Calculated results with some random noise added

With approximate HSE06, we obtain for the Be_Si-F_i pair in 4H-SiC (P63mc) (remark: the host may rearrange around Be_Si–F_i(+1); Be_Si–F_i can rearrange into a lower defect) a Fermi-level-dependent binding energy at the valence band's top of 2.45 eV.
Calculations on Sn atom at an interstitial site in charge state +4 in Sc2O3 (bixbyite) with approximate r2SCAN yield a hopping barrier for long-range diffusion (in all three dimensions) of 2.55 eV.
Calculations on a complex of C at an Al site and Ca replacing an Al atom in corundum (Al2O3) with approximate HSE06 yield a +1/0 ionization level above the VBM of 1.05 eV.
With approximate HSE06, we obtain for the Ga_In-V_In complex in bixbyite In2O3 a binding energy with the Fermi level at mid-gap of 0.71 eV.